Properties predicted by machine learning for materials that may not exist (not first-principles results).

[ML-r2SCAN+rVV10] Zn2PbRb3F9 (P-3m1): shear modulus = 28.5 GPa
[ML-r2SCAN+rVV10] ZnBa2SbP (Cmc2_1): shear modulus = 20.5 GPa
[ML-r2SCAN] Th2Nb3S (P6_3mc): shear modulus = 40.6 GPa
[ML-r2SCAN+rVV10] Cd2Ba2P3 (R3): shear modulus = 29.4 GPa
[ML-r2SCAN] Ti3Os2Zn (P4/mmm): shear modulus = 108 GPa
[ML-r2SCAN] LiSrAgSiTe4 (I-4): shear modulus = 12.1 GPa
[ML-r2SCAN] ScHfInAl (P4mm): shear modulus = 51 GPa
[ML-r2SCAN+rVV10] Cd2MgS3 (Cc): shear modulus = 17.2 GPa